Q: What does ML-r2SCAN+rVV10 give for PtTe₂ monolayer supported on Au (111)?
A: The unrelaxed work of separation is 0.94 J/m².

Task: estimate the ML-r2SCAN+rVV10 result for MoTe₂ monolayer supported on VSe₂.
Answer: unrelaxed work of separation 0.34 J/m²

Q: What does ML-r2SCAN+rVV10 give for monolayer SnS on Pt3Sn(111)?
A: The unrelaxed work of separation is 1.67 J/m².

Q: What does ML-r2SCAN+rVV10 give for monolayer ZrNCl on NbSe2?
A: The unrelaxed work of separation is 0.23 J/m².

Q: What does ML-r2SCAN+rVV10 give for SnSe₂ monolayer supported on ZrC (100)?
A: The unrelaxed work of separation is 0.89 J/m².

Task: estimate the ML-r2SCAN+rVV10 result for SnO monolayer supported on HfTe₂.
Answer: unrelaxed work of separation 0.20 J/m²

Task: estimate the ML-r2SCAN+rVV10 result for WS₂ monolayer supported on NbSe₂.
Answer: unrelaxed work of separation 0.30 J/m²

Task: estimate the ML-r2SCAN+rVV10 result for PtS₂ monolayer supported on NiSi₂ (111).
Answer: unrelaxed work of separation 0.73 J/m²

Task: estimate the ML-r2SCAN+rVV10 result for antimonene monolayer supported on V (110).
Answer: unrelaxed work of separation 1.89 J/m²

Q: What does ML-r2SCAN+rVV10 give for InSe monolayer supported on Os (101̄0)?
A: The unrelaxed work of separation is 3.60 J/m².

Task: estimate the ML-r2SCAN+rVV10 result for MoSi₂N₄ monolayer supported on Pb (111).
Answer: unrelaxed work of separation 0.32 J/m²

Task: estimate the ML-r2SCAN+rVV10 result for ZrS₃ monolayer supported on Cd (101̄0).
Answer: unrelaxed work of separation 0.40 J/m²